Machine-learning estimates, not calculations

Calculations on R-3m LiPb(10-11) on Cmc21 Bi2SiO5(100) with ML-r²SCAN+rVV10 (remark: this method failed a lab check: work of separation) yield a work of separation of 1.7 J/m².

With ML-r²SCAN+rVV10, we obtain for Os(0001) on MgB2(10−11) (aluminium diboride structure) (remark: this method has passed no lab check, and failed one on pairs that react) a work of separation of 3.8 J/m².

With ML-r²SCAN+rVV10, we obtain for Fm-3m DyH2(111) on Fm-3m NiSi2(111) a work of separation of 2.6 J/m².

With ML-r²SCAN+rVV10, we obtain for the cubic NiMnSb(111)/hexagonal PtSb(10-10) interface a work of separation of 2.3 J/m².

Calculations on the trigonal Ta2C(0001)/cubic GaAs(110) interface with ML-r²SCAN+rVV10 (remark: this method failed a lab check: work of separation) yield a work of separation of 2.8 J/m².

With ML-r²SCAN+rVV10, we obtain for Pnma PtSi(100) on F-43m AlP(110) (remark: this method failed a lab check: work of separation) a work of separation of 1.7 J/m².

With ML-r²SCAN+rVV10, we obtain for the monoclinic Pt3Si(110)/β-Ta2N(11-2-1) interface a work of separation of 4.2 J/m².

Calculations on the chalcopyrite-type CuPN2(101)/tetragonal Ba2PbO4(001) interface with ML-r²SCAN+rVV10 yield a work of separation of 1.7 J/m².

Calculations on the orthorhombic PtGe2(010)/monoclinic HfSe3(001) interface with ML-r²SCAN+rVV10 (remark: this method failed a lab check: work of separation) yield a work of separation of 0.7 J/m².

With ML-r²SCAN+rVV10, we obtain for P63/mmc WS2(0001) on R-3m SrCN2(11-20) a work of separation of 0.4 J/m².

With ML-r²SCAN+rVV10, we obtain for F-43m SiGe(110) on Pmmm KAuO2(010) a work of separation of 0.3 J/m².

With ML-r²SCAN+rVV10, we obtain for F-43m InAs(110) on R-3m NaInSe2(10-14) a work of separation of 0.5 J/m².

With ML-r²SCAN+rVV10, we obtain for the tetragonal W2B(001)/L12 ScRh3(100) interface a work of separation of 6.6 J/m².

With ML-r²SCAN+rVV10, we obtain for the hexagonal CaIn2P2(0001)/monoclinic As2Te3(100) interface a work of separation of 1 J/m².

With ML-r²SCAN+rVV10, we obtain for Nb(110) on MoB2(01−12) (rhombohedral MoB2 structure) (remark: this method has passed no lab check, and failed one on pairs that react) a work of separation of 5 J/m².

With ML-r²SCAN+rVV10, we obtain for the hexagonal LiPd(10-10)/pyrite-type CuS2(100) interface a work of separation of 1.9 J/m².